Estimates from a network trained on simulations.

With ML-HSE06, we obtain for orthorhombic Mg₂TaO₄ (Imm2) an estimated electronic band gap of 1.38 eV.
Calculations on rhombohedral bismuth chloride (R3̄c) with ML-HSE06 yield an estimated electronic band gap of 3.47 eV.
With ML-HSE06, we obtain for trigonal K₂HgF₆ (P3̄m1) an estimated electronic band gap of 2.17 eV.
Calculations on orthorhombic Sr₅SiAs₂ (Pnma) with ML-HSE06 yield an estimated electronic band gap of 0.95 eV.